Properties predicted by machine learning for known or invented materials (not calculations)

ML-r²SCAN+rVV10 run on Na2Hg2PdCl8 (sodium mercury palladium chloride) (C2/m, No. 12) finished: mass-specific isochoric heat capacity at 298 K = 0.368 kJ/(kg K)
ML-r²SCAN+rVV10 run on CsBS3 (P21/c, No. 14) finished: mass-specific isochoric heat capacity at 298 K = 0.419 kJ/(kg K)
ML-r²SCAN+rVV10 run on PBO3 (Cc, No. 9) finished: mass-specific isochoric heat capacity at 298 K = 0.815 kJ/(kg K)
ML-r²SCAN run on Zr3SnN (zirconium tin nitride) (Cmcm, No. 63) finished: mass-specific isochoric heat capacity at 298 K = 0.275 kJ/(kg K)
ML-r²SCAN+U run on GaAl2PO6 (R3, No. 146) finished: mass-specific isochoric heat capacity at 298 K = 0.667 kJ/(kg K)
ML-r²SCAN run on Pb5ZnGa6S15 (lead zinc gallium sulfide) (Ama2, No. 40) finished: mass-specific isochoric heat capacity at 298 K = 0.306 kJ/(kg K)
ML-r²SCAN+rVV10 run on zero-dimensional perovskite Cs4SnBr6 finished: mass-specific isochoric heat capacity at 298 K = 0.241 kJ/(kg K)
ML-r²SCAN+rVV10 run on Rb4La3CeSe8 (rubidium lanthanum cerium selenide) (R-3m, No. 166) finished: mass-specific isochoric heat capacity at 298 K = 0.252 kJ/(kg K)